Estimates, from a fitted model

ML-estimated Debye θ [kelvin]
Te1.92PdC0.08: 198
Zr2CN (R-3m, #166): 683
Zr3Ru7: 322
Al0.4Nb3.6: 285
La11Cu4In9: 205
Y3B: 267
La3Hg2: 138
Li2Fe5Ag3O10: 393
Sr2Ca2CuAs2O2: 299
RbTb5O8: 370
CsCd2Sb2: 149
Ba0.93Sr0.07Pb3: 130
Rb4Ca3Sb2As8S20: 203
I4/mmm Ce2GeGa10: 283
CoFeSb: 333
KTbO2: 394
Ti3H: 456
CoSiPd2: 326
NaAlPd: 277
P63mc YPAu: 283
LaVS: 295
Hf0.06Ta0.94: 259
NbTaInVZr: 253
HfCu2: 283